Rough figures, taken from calculations and perturbed at random.

Result for the InAlAs (50% In)/InGaP (87.5% In) interface on a (001) InP substrate, approximate HSE06+SOC level, valence band offset ΔE_v (positive if lower in the second layer): 0.1 eV.
Property: valence band offset ΔE_v (positive if lower in the second layer); system: Cd0.5Mg0.5Se0.75Te0.25/ZnTe on Hg0.5Mg0.5Se(001); approximate HSE06+SOC value: -0.79 eV.
With exchange and correlation described by approximate HSE06+SOC, the valence band offset ΔE_v (positive if lower in the second layer) for the Cd0.9375Mg0.0625S0.5Se0.5/Hg0.25Mg0.75S0.625Te0.375 interface on a (001) MgSe0.8125Te0.1875 substrate is about -0.32 eV.
For In0.125Al0.125Ga0.75P/AlAs0.3125P0.6875 on GaAs(001), the approximate HSE06+SOC valence band offset ΔE_v (positive if lower in the second layer) is about 0.3 eV.
